# Predictions of a model fitted to DFT for known or invented materials (not first-principles results)

| Formula | Symmetry | Case | Functional | Remark | Result |
|---|---|---|---|---|---|
| monoclinic Br3 Cs3 F26 Fe5 O4 | Cc | - | ML-r²SCAN+U | - | G 10.9 GPa |
| NdCuO2 | R-3m | - | ML-optB86b-vdW | 4f levels left out | estimated E$_{g}$ 2.45 eV |
| amorphous Ta59Si41 oxynitride with 21% N | - | - | ML-r²SCAN | a learned potential made the glass | formation energy E$_{f}$ -2.45 eV/atom |
| trigonal Ac3 C12 Ge2 | P$\bar{3}$m1 | - | ML-r²SCAN+rVV10 | - | G 61 GPa |
| rhombohedral Ge5 Mg9 | R$\bar{3}$ | temperature: 300 | ML-r²SCAN | - | mean κ$_{lat}$ at 300 K with no phonon–isotope scattering (r2SCAN phonon BTE) 2.30 W m⁻¹ K⁻¹ |
| a-Sn$_{19}$As$_{8}$Ga$_{45}$Se$_{28}$ | - | - | ML-r²SCAN+rVV10 | a learned potential made the glass | gravimetric density 5.36 g/cc |
| cubic Cr2 Ir1 Nb1 | Fm$\bar{3}$m | (110) slab | ML-r²SCAN | - | work function 4.52 eV |
| amorphous Si74Al26 oxynitride with 71% N | - | - | ML-r²SCAN+rVV10 | a learned potential made the glass | gravimetric density 2.97 g/cc |
| In$_{0.6875}$Al$_{0.3125}$As$_{0.6875}$Sb$_{0.3125}$/AlGaSb (Al content 25%) interface, strained to InAs (001) | - | - | ML-HSE06+SOC | this method failed a lab check | E$_{c}$(Al$_{0.25}$Ga$_{0.75}$Sb) - E$_{c}$(In$_{0.6875}$Al$_{0.3125}$As$_{0.6875}$Sb$_{0.3125}$) 0.63 eV |
| orthorhombic Hf3 Mg1 N1 | Cmcm | neutral N vacancy, N-rich regime | ML-r²SCAN | - | formation energy 4.46 eV |
| monolayer WSSe (Se side down) on Hf(10-10) | - | - | ML-r²SCAN+rVV10 with HSE06 band edges | this method failed a lab check | n-type SBH 0.78 eV |
| monoclinic Cs1 Hf1 Se3 Tl1 | P2$_{1}$/m | - | ML-r²SCAN+rVV10 | - | estimated E$_{g}$ 1.19 eV |